Estimates, from a fitted model

# ML-estimated static dielectric constant ε_s; ML-estimated Debye temperature [kelvins]
Ba2ZnTeO6 is 16, 380
SnSeO (P213) is 14, 250
BiOBr0.09I0.91 is 38, 150
Eu2Te5O13 is 16, 270
EuCrS3 is 17, 330
CeCr4H2BrO8 is 11, 470
Er2Ti4SeO14 is 20, 480
Ta0.36AgAs0.64O3 is 22, 250
ClHoO3S is 7.4, 260
YCrSeO6 is 12, 540
BaTlIF4 is 13, 160
GdTiTaSe6 is 34, 210
Tl3Te3As is 31, 98
HfBr2.4Cl0.7 is 7.3, 140
Rb2Gd2Ti3O10 is 54, 440
Cu0.97Fe0.03O is 13, 340